Machine-learning estimates, not calculations

Formula, Space group, Case, Method, Result
monoclinic HfO2, P21/c, Li on Hf's site next to Mg on Hf's site, ML-estimated HSE06, binding energy (positive if they attract) (Li_Hf(-1) + Mg_Hf(0) → Li_Hf–Mg_Hf(-1)) 1.2 eV
elemental silicon-I, -, carbon–lithium defect pair (C_i–Li_i), ML-HSE06, binding energy (positive if they attract) (between neutral defects) 1.34 eV
alpha-gallium(III) nitride, -, hafnium–nickel defect pair (Hf_Ga–Ni_i), estimated HSE06, binding energy (positive if they attract) (between neutral defects) 0.15 eV
4H-carborundum, "P6_3mc, #186", gold–phosphorus defect pair (Au_C–P_Si), surrogate HSE06, binding energy (positive if they attract) (Au_C(-1) + P_Si(+1) → Au_C–P_Si(0)) 1.56 eV